Machine-learning estimates, not calculations

With estimated r2SCAN+rVV10, we obtain for Al(001) on top of MgF2(110) (rutile type) (remark: this method failed a lab check: a work of adhesion's change between two substrates) an ideal work of separation of 0.4 J/m2.
Calculations on a Cu2CdGeTe4(001)/InP(100) stack with estimated r2SCAN+rVV10 yield an ideal work of separation of 1.1 J/m2.
Calculations on a ZrW2(110)/Th(110) stack with estimated r2SCAN+rVV10 yield an ideal work of separation of 3.7 J/m2.
Calculations on Fdd2 Y3Ge5(001) on Fm-3m Pd(110) with estimated r2SCAN+rVV10 yield an ideal work of separation of 4.1 J/m2.